Machine-learning estimates (not first-principles results)

We ran ML-r2SCAN on Ni13Al5 [C2/m] and found that its unscreened plasma frequency is 3.2 eV.

We ran ML-r2SCAN+rVV10 on Ba₂MnSi [Fmm2] and found that its unscreened plasma frequency is 1.3 eV.

When Ca₇Zn₅Ga₁₆Pd₂₁ [Amm2] is calculated with ML-r2SCAN, the unscreened plasma frequency is 3.5 eV.

We ran ML-r2SCAN, from the Fermi surface on Ce₃Al₁₁Ni₁₀Pt₆ [P-31m] and found that its mean free-carrier plasma frequency ωpl is 2.9 eV.